Estimates for ideal, clean interfaces

When sulvanite-type copper tantalum telluride (110)/cubic potassium bromide (110) is calculated with surrogate r²SCAN+rVV10, the interface separation energy is 0.5 J m⁻².
We ran surrogate r²SCAN+rVV10 on cubic SrMg(100)/bcc niobium(110) and found that its interface separation energy is 2.1 J m⁻².
We ran surrogate r²SCAN+rVV10 on AlB2-type ThNi₂(101̄0)/trigonal tantalum hemicarbide (0001) and found that its interface separation energy is 5.3 J m⁻².
We ran surrogate r²SCAN+rVV10 on P41212 Ti5Si4(001) on P42/mnm CoF2(110) (remark: this method failed a lab check: work of separation) and found that its interface separation energy is 2 J m⁻².
We ran surrogate r²SCAN+rVV10 on fcc gold(110)/cubic magnesium ditelluride (100) (remark: this method failed a lab check: work of separation) and found that its interface separation energy is 1 J m⁻².
When Im-3m W(100) on C2/m In2Si2O7(010) is calculated with surrogate r²SCAN+rVV10 (remark: this method failed a lab check: work of separation), the interface separation energy is 3.2 J m⁻².
When orthorhombic platinum monogermanide (101)/trigonal tantalum hemicarbide (011̄1) is calculated with surrogate r²SCAN+rVV10, the interface separation energy is 3.1 J m⁻².
When Pm-3n Nb3Te(110) on Fm-3m Na2S(110) is calculated with surrogate r²SCAN+rVV10 (remark: this method failed a lab check: work of separation), the interface separation energy is 1.3 J m⁻².
We ran surrogate r²SCAN+rVV10 on delafossite PtCoO₂(011̄2)/trigonal thulium oxysulfide (0001) (remark: this method failed a lab check: work of separation) and found that its interface separation energy is 1.7 J m⁻².
When the vanadium(110)–orthorhombic perovskite-structured lanthanum gallate (120) interface is calculated with surrogate r²SCAN+rVV10 (remark: this method failed a lab check: a work of adhesion's change between two substrates), the work of interfacial separation per unit area is 2.8 J m⁻².
When P63mc ZnS(0001)A on I41/a BaWO4(001) is calculated with surrogate r²SCAN+rVV10, the interface separation energy is 0.4 J m⁻².
We ran surrogate r²SCAN+rVV10 on tetragonal dititanium nitride (110)/cubic Laves phase PrPt₂(110) and found that its interface separation energy is 4 J m⁻².
When B1 potassium iodide (110)/orthorhombic Ba₂ZnAs₂(010) is calculated with surrogate r²SCAN+rVV10, the interface separation energy is 0.4 J m⁻².
When cubic tin telluride (100)/tetragonal zirconia(001) is calculated with surrogate r²SCAN+rVV10, the interface separation energy is 0.4 J m⁻².
When cubic hafnium dodecaboride (110)/CsCl-type TbZn(110) is calculated with surrogate r²SCAN+rVV10, the interface separation energy is 3.8 J m⁻².
We ran surrogate r²SCAN+rVV10 on tetragonal silver aluminum selenide (101)/indium monoselenide (0001) (P6₃/mmc) and found that its interface separation energy is 0.2 J m⁻².
We ran surrogate r²SCAN+rVV10 on Fm-3m Co2MnSi(111) on Im-3m Fe(100) and found that its interface separation energy is 4.6 J m⁻².
When the platinum(111)–Y-terminated aluminium diboride-structured yttrium diboride (112̄1) interface is calculated with surrogate r²SCAN+rVV10 (remark: this method has passed no lab check, and failed one on pairs that react), the work of interfacial separation per unit area is 4.3 J m⁻².
When trigonal zirconium ditelluride (0001)/cubic cesium chloride (110) is calculated with surrogate r²SCAN+rVV10 (remark: this method failed a lab check: work of separation), the interface separation energy is 0.2 J m⁻².
When cubic PdCu₃(110)/orthorhombic Bi₂GeO₅(100) is calculated with surrogate r²SCAN+rVV10 (remark: this method failed a lab check: work of separation), the interface separation energy is 1.4 J m⁻².
When monoclinic Ni₃Sn₄(001)/hexagonal Hf₃Al₃C₅(0001) is calculated with surrogate r²SCAN+rVV10, the interface separation energy is 2.5 J m⁻².
We ran surrogate r²SCAN+rVV10 on tetragonal dititanium nitride (111)/cubic TiIr₃(110) and found that its interface separation energy is 5.7 J m⁻².
When α-Ga(100)/cubic cobalt disilicide (111) is calculated with surrogate r²SCAN+rVV10, the interface separation energy is 1.8 J m⁻².
We ran surrogate r²SCAN+rVV10 on Fm-3m Ar(111) on R-3 In6WO12(0001) and found that its interface separation energy is 0.2 J m⁻².